Estimates from a network trained on simulations for known or invented materials (not first-principles results).

| formula | functional | unrelaxed interfacial cleavage energy [J/m2] |
|---|---|---|
| monolayer MoSi2N4 on Ga(010) | ML-r²SCAN+rVV10 | 0.25 |